Machine-learning estimates, not calculations

Compound; Space group; System; Functional; Remark; Result
bulk 2H-MoS2; -; first-neighbour pair formed by Be at a site normally held by Mo and a single F atom replacing S; ML-estimated HSE06; -; charge-conserving binding energy for Be_Mo(-1) + F_S(+1) → Be_Mo–F_S(0) 1.58 eV
monoclinic HfO2; P21/c; C_Hf-Ca_Hf complex; ML-predicted HSE06; -; binding energy, neutral complex from neutral partners 1.67 eV
diamond-cubic Ge; Fd-3m; Au replacing a Ge atom paired with N in place of one Ge atom; ML-estimated HSE06; -; binding energy associated with Au_Ge(-1) + N_Ge(-1) → Au_Ge–N_Ge(-2) 1.01 eV
Hf0.5Zr0.5O2 in hafnia's polar orthorhombic form, with Hf and Zr in alternate (001) planes; -; nearest-neighbor pair of a Cu_i interstitial and an aluminum atom occupying a zirconium site; ML-HSE06; shallow levels aren't counted; +1/0 transition level relative to the CBM (downward) 2.83 eV
wurtzite AlN; -; 1NN complex of Sr at a site normally held by Al with the Be interstitial; surrogate HSE06; -; energy released by the reaction Sr_Al(0) + Be_i(+2) → Sr_Al–Be_i(+2) 1.02 eV
C; Fd-3m; complex of a P_C substitution and interstitial Cr; estimated HSE06; -; complex binding energy for total charge +1 1.01 eV
4H-SiC; P63mc; Sc substituting for C paired with a single O atom replacing C at nearest-neighbour distance; ML-HSE06; shallow levels aren't counted; 0/-1 thermodynamic level (from VBM) 2.45 eV
monoclinic ZrO2; -; F on O's site next to Mo on Zr's site; surrogate HSE06; -; binding energy of the pair in charge state +3 -0.44 eV
β-Si3N4; -; vacancy of Si next to interstitial Cr; surrogate HSE06; -; binding energy evaluated at the conduction band's bottom 1.77 eV
silicon; -; Br occupying one Si site and one Zn atom in place of a host Si atom side by side; ML-estimated HSE06; -; pair binding energy for a Fermi level at mid-gap 2.9 eV
rutile GeO2; -; substitutional Ga on the Ge sublattice next to a Na_Ge substitution; ML-HSE06; -; neutral binding energy 1.05 eV
Ga2O3; C2/m; As_O-V_O pair, q = -1, β-phase; estimated HSE06; -; migration barrier 3.91 eV